Predictions of a model fitted to DFT (not first-principles results).

CsPdBi2Se6 [P-31c] by ML-DFT (r2SCAN) => bulk modulus 22 GPa
CsNi(SCN)3 [P21/c] by ML-DFT (r2SCAN) => bulk modulus 14 GPa
CaAsO3 [P-1] by ML-DFT (r2SCAN) => bulk modulus 57 GPa
CsH5P2O6 [P1] by ML-DFT (r2SCAN) => bulk modulus 17 GPa
Y6PdBr10 [P-1] by ML-r2SCAN+rVV10 => bulk modulus 23 GPa
CdRuO3 [P21/m] by ML-DFT (r2SCAN) => bulk modulus 141 GPa
BaRh7Al5 [Imm2] by ML-DFT (r2SCAN) => bulk modulus 150 GPa
Sr2Ag2Ge3 [Cmcm] by ML-DFT (r2SCAN) => bulk modulus 58 GPa
Sn2RuSe6 [I4/mmm] by ML-r2SCAN+rVV10 => bulk modulus 48 GPa
La2SnO [Cmcm] by ML-DFT (r2SCAN) => bulk modulus 66 GPa
Nb3TiNi2 [P4mm] by ML-DFT (r2SCAN) => bulk modulus 182 GPa
MgNb2O4 [Pbcn] by ML-DFT (PBEsol) => bulk modulus 181 GPa
Ag2HgZnCl4 [I-42m] by ML-DFT (r2SCAN) => bulk modulus 28 GPa
ThNi2W2C [I4/mmm] by ML-DFT (r2SCAN) => bulk modulus 219 GPa
AlHfO2 [Cmmm] by ML-DFT (r2SCAN) => bulk modulus 173 GPa
PrSiNi3Ge2 [Cmme] by ML-DFT (r2SCAN) => bulk modulus 136 GPa
Ca3Zr8AlCuPt3 [Cmm2] by ML-DFT (r2SCAN) => bulk modulus 84 GPa
LaFe2GeC [Cmcm] by ML-DFT (r2SCAN) => bulk modulus 114 GPa
NaRhSn [Pnma] by ML-DFT (r2SCAN) => bulk modulus 75 GPa
HgMn2SO8 [P21/c] by ML-DFT (r2SCAN) => bulk modulus 48 GPa
Ba6AlSb2 [P-62m] by ML-r2SCAN+rVV10 => bulk modulus 22 GPa
C7H4O2SCa [P21] by ML-r2SCAN+rVV10 => bulk modulus 25 GPa
Ca5Hf3O11 [P31m] by ML-r2SCAN+rVV10 => bulk modulus 131 GPa
CoV12Ge3 [Im-3m] by ML-DFT (r2SCAN) => bulk modulus 196 GPa